Surrogate-model predictions for materials that may not exist (not calculations):

[ML-r²SCAN+U] AlCoSr2O5 (#36): hole mass = 6.3 m_e
[ML-r²SCAN+U] CuFeSe2O8 (#12): bulk modulus = 57 GPa
[ML-r²SCAN] GaBa2O3F (#129): hole mass = 1.35 m_e
[ML-r²SCAN with HSE06 band edges] Al4BaO7 (#15), O_i defect, growth conditions giving the lowest defect formation energy (remark: further charges may be stable): formation energy with Fermi level in mid gap = 1.84 eV